{"compound": "bilayer of YSCl", "method": "ML-r2SCAN+rVV10", "remark": "this method failed a lab check", "work of adhesion (Wad) [J m⁻²]": 0.199}
{"compound": "melt-quenched amorphous Hf0.74Ti0.16Y0.1O1.95", "method": "ML-r²SCAN", "remark": "a learned potential made the glass", "εs": 20.5}
{"compound": "Rb2SnSi3O9", "space_group": "P63/m", "method": "ML-r2SCAN+rVV10", "hole mass [m_e]": 3.6}
{"compound": "film of nickel diantimonide on AlGaSb2(110)", "method": "ML-r2SCAN with HSE06 band edges", "remark": "this method failed a lab check", "electron injection barrier [eV]": 0.54}